Hf6Co2Pd in Immm was studied in ML-r²SCAN, where its unscreened intraband plasma energy equals 1.9 eV. Within ML-r²SCAN, La2Y2Zr9Sc5Zn20 in P1 is found to have an unscreened intraband plasma energy of 2.0 eV. ScPdGa2 in Cmcm was studied in ML-r²SCAN, where its unscreened intraband plasma energy equals 4.4 eV. Nb2CSeS in P3m1 was studied in ML-r2SCAN+rVV10, where its unscreened intraband plasma energy equals 2.9 eV. YPt3Rh4 in R-3m was studied in ML-r²SCAN, where its unscreened intraband plasma energy equals 4.4 eV. Within ML-r²SCAN, RuFe2 in I4_1/amd is found to have an unscreened intraband plasma energy of 3.5 eV. Within ML-r²SCAN, CaCu2ZnSi in Imm2 is found to have an unscreened intraband plasma energy of 5.7 eV. Y5ZrRh6 in Immm was studied in ML-r²SCAN, where its unscreened intraband plasma energy equals 4.4 eV. Sr2Ni4GaSi3 in P-4m2 was studied in ML-r²SCAN, where its unscreened intraband plasma energy equals 4.6 eV. Zr3TiMn8V7Ni in P1 was studied in ML-r²SCAN, where its unscreened intraband plasma energy equals 2.1 eV. Within ML-r²SCAN, CuCr5S8 in F-43m is found to have an unscreened intraband plasma energy of 1.4 eV. Y2MgPt4Ga in P4/mmm was studied in ML-r²SCAN, where its unscreened intraband plasma energy equals 5.7 eV. Within ML-r²SCAN, Sc2FePtC in R-3m is found to have an unscreened intraband plasma energy of 3.6 eV. Gd2Al4Zn9Co4P4 in Cmmm was studied in ML-r²SCAN, where its unscreened intraband plasma energy equals 2.6 eV. Within ML-r²SCAN, Ca2Ni2PdGe2 in Pmma is found to have an unscreened intraband plasma energy of 3.2 eV. Within ML-r²SCAN, CoPdRu2Pt5Au in P1 is found to have an unscreened intraband plasma energy of 3.8 eV. Within ML-r2SCAN+rVV10, SbNiS3 in C2/m is found to have an unscreened intraband plasma energy of 1.7 eV. Within ML-r²SCAN, Nb5VBiPPt in Cmcm is found to have an unscreened intraband plasma energy of 2.4 eV. Within ML-r2SCAN+rVV10, Y4F3S in R-3m is found to have an unscreened intraband plasma energy of 2.6 eV. Y4Rh2Pd in R-3m was studied in ML-r²SCAN, where its unscreened intraband plasma energy equals 4.1 eV. Within ML-r²SCAN, Ni6ScTe2 in I4mm is found to have an unscreened intraband plasma energy of 2.8 eV. Within ML-r²SCAN, Sr8V9Fe16Ni4Ge3 in R-3m is found to have an unscreened intraband plasma energy of 1.6 eV. Within ML-r²SCAN, Ta3Pt7 in C2/m is found to have an unscreened intraband plasma energy of 2.5 eV. Y16Ga9Si28Ge9 in Cmcm was studied in ML-r²SCAN, where its unscreened intraband plasma energy equals 3.0 eV.